Estimated by a model fitted to DFT

At the surrogate r2SCAN+rVV10 level, TaN(10-10) (P-6m2) covered by orthorhombic Ti6Ge5(110) shows a work of separation of 2.44 J/m².
According to surrogate r2SCAN+rVV10, cubic ZrB12(111) covered by TaN(11-20) (P-6m2) has a work of separation of 4.51 J/m².
According to surrogate r2SCAN+rVV10, tetragonal CdSiAs2(110) covered by cubic BaNbO3(100) (remark: this method failed a lab check: work of separation) has a work of separation of 1.09 J/m².
At the surrogate r2SCAN+rVV10 level, hexagonal close-packed Lu(0001) covered by tetragonal Ta2Si(112) shows a work of separation of 3.7 J/m².
According to surrogate r2SCAN+rVV10, tetragonal FePt(101) covered by B2 YbIn(111) has a work of separation of 2.63 J/m².
According to surrogate r2SCAN+rVV10, Fm-3m CsF(100) on Pna21 BiInO3(110) has a work of separation of 0.48 J/m².
At the surrogate r2SCAN+rVV10 level, I41/amd TiO2(101) on Pnma YCrO3(110) shows a work of separation of 1.38 J/m².
At the surrogate r2SCAN+rVV10 level, cubic CdSe(110) covered by TiAl3-type NbGa3(101) (remark: this method failed a lab check: work of separation) shows a work of separation of 1.31 J/m².
According to surrogate r2SCAN+rVV10, tetragonal TiAl(110) covered by cubic YP(100) has a work of separation of 2.14 J/m².
At the surrogate r2SCAN+rVV10 level, L12 TmIn3(110) covered by orthorhombic WTe2(001) shows a work of separation of 0.82 J/m².
According to surrogate r2SCAN+rVV10, R-3 NaBiO3(0001) on R-3c RhF3(01-12) has a work of separation of 0.54 J/m².
At the surrogate r2SCAN+rVV10 level, tetragonal BaSrTi2O6(100) [perovskite (110)] covered by cubic HfW2(110) (remark: this method failed a lab check: work of separation) shows a work of separation of 2.72 J/m².
At the surrogate r2SCAN+rVV10 level, cubic LaNi2(100) covered by cubic SrMg(111) shows a work of separation of 1.87 J/m².
According to surrogate r2SCAN+rVV10, tetragonal Nb5Se4(110) covered by hexagonal Ru(0001) has a work of separation of 2.61 J/m².
At the surrogate r2SCAN+rVV10 level, the interface between K(110) and berlinite-structured AlPO4(10−12) (remark: this method failed a lab check: a work of adhesion's change between two substrates) shows a work of separation of 0.52 J/m².
According to surrogate r2SCAN+rVV10, cubic ScPt(111) covered by tetragonal TiAlN2(001) [rock salt (100)] has a work of separation of 2.18 J/m².
According to surrogate r2SCAN+rVV10, kesterite-type Cu2ZnSnS4(100) covered by orthorhombic Cr3C2(001) (remark: this method failed a lab check: work of separation) has a work of separation of 2.54 J/m².
According to surrogate r2SCAN+rVV10, the interface between Ta(110) and TiO2-terminated cubic perovskite-structured BaTiO3(001) (remark: this method failed a lab check: a work of adhesion's change between two substrates) has a work of separation of 3.13 J/m².
At the surrogate r2SCAN+rVV10 level, the interface between V(110) and Ta-terminated CuAl2-structured Ta2B(001) (remark: this method has passed no lab check, and failed one on pairs that react) shows a work of separation of 5.01 J/m².
At the surrogate r2SCAN+rVV10 level, the interface between Ir(111) and ZrO2(001) (tetragonal zirconia type) (remark: this method failed a lab check: a work of adhesion's change between two substrates) shows a work of separation of 1.44 J/m².
At the surrogate r2SCAN+rVV10 level, rhombohedral La4Ti3O12(10-14) covered by tetragonal Sr2TiO4(001) shows a work of separation of 1 J/m².
At the surrogate r2SCAN+rVV10 level, hexagonal BeO(10-10) covered by hexagonal CdSe(10-10) shows a work of separation of 0.42 J/m².
At the surrogate r2SCAN+rVV10 level, monoclinic Nb2Se(100) covered by body-centered cubic Mo(110) shows a work of separation of 3.12 J/m².
According to surrogate r2SCAN+rVV10, Fm-3m Th(100) on P63/mmc Pt2Si3(0001) has a work of separation of 3.32 J/m².
At the surrogate r2SCAN+rVV10 level, monoclinic Co2Al9(001) covered by TaN(11-20) (P-62m) shows a work of separation of 2.92 J/m².
According to surrogate r2SCAN+rVV10, the interface between Fe(110) and HfO2(110) (polar orthorhombic hafnia type) (remark: this method failed a lab check: a work of adhesion's change between two substrates) has a work of separation of 2.2 J/m².
At the surrogate r2SCAN+rVV10 level, I4/mcm Ta2B(001) on P63/mmc Re(0001) shows a work of separation of 5.64 J/m².
According to surrogate r2SCAN+rVV10, hexagonal MoC(11-20) covered by D8m W5Si3(110) has a work of separation of 4.59 J/m².
According to surrogate r2SCAN+rVV10, the interface between AgMg(110) and Pb-terminated tetragonal perovskite-structured PbTiO3(100) (remark: this method failed a lab check: a work of adhesion's change between two substrates) has a work of separation of 0.88 J/m².
At the surrogate r2SCAN+rVV10 level, rhombohedral KBrO3(11-20) covered by orthorhombic FeB(001) (remark: this method failed a lab check: work of separation) shows a work of separation of 2.6 J/m².
According to surrogate r2SCAN+rVV10, cubic HfPdSn(100) covered by B2 YbIn(110) (remark: this method failed a lab check: work of separation) has a work of separation of 2.16 J/m².
At the surrogate r2SCAN+rVV10 level, I4/mmm In(001) on I4/mmm Bi2O2Te(101) (remark: this method failed a lab check: work of separation) shows a work of separation of 0.66 J/m².